Surrogate-model predictions

| Formula | Case | Functional | Binding energy (positive if they attract) (C_O(+3) + Li_Hf(-3) → C_O–Li_Hf(0)) [eV] |
|---|---|---|---|
| m-HfO2 | C atom occupying an O lattice site neighboring a Li atom occupying a Hf lattice site (CO–LiHf) | ML-predicted HSE06 | 3.84 |